Properties predicted by machine learning for real and hypothetical materials (not simulated directly).

Crystal, Space group, Case, Functional, Remark, Result
RhI3 (rhodium triiodide), R-3, -, ML-HSE06, -, predicted E_g 1.8 eV
Ba1 Ga2 Si2, P2_1/c, "pair of Ga_Si and Si_Ga antisite defects, charge: 0", ML-r²SCAN, -, formation energy of a pair of neighbouring anti-site defects 0.4 eV
Bi1 Na2 O5 U1(110) surface, Cmcm, from the bulk band edges, ML-HSE06, -, ionization potential (IP) 5.1 eV
Y(0001)/zircon-structured HfSiO4(101) interface, -, -, ML-r2SCAN+rVV10 with HSE06 band edges, -, φ_Bn 2.3 eV
Gd4MgIr, F-43m, -, ML-r²SCAN, -, compression modulus 55 GPa
Al2 Cu3 Pm3, Cmcm, -, ML-r²SCAN, -, compression modulus 70 GPa
(WO3)0.497(Ta2O5)0.212(GeO2)0.291 glass, -, -, ML-r2SCAN with HSE06's shift, a learned potential made the glass; this method failed a lab check, predicted optical band gap E_g from the Tauc plot 4.2 eV
(Ta2O5)0.389(TiO2)0.306(GeO2)0.306 glass, -, -, ML-r2SCAN with HSE06's shift, a learned potential made the glass; this method failed a lab check, predicted optical band gap E_g from the Tauc plot 4.5 eV